Estimates for ideal, clean interfaces

* R-3m RbNdSe2(10-14) on Pnma GeS(100): ML-predicted r2SCAN+rVV10 work of separation 0.4 J/m²
* Pm-3m AuZn(100) on Pmn21 WTe2(001): ML-predicted r2SCAN+rVV10 work of separation 0.9 J/m²
* cubic Cu (111) covered by orthorhombic MoGe₂ (001): ML-predicted r2SCAN+rVV10 work of separation 3 J/m²
* P-6m2 ZrTe(10-10) on Pnma SrH2(001): ML-predicted r2SCAN+rVV10 (remark: this method failed a lab check: work of separation) work of separation 0.4 J/m²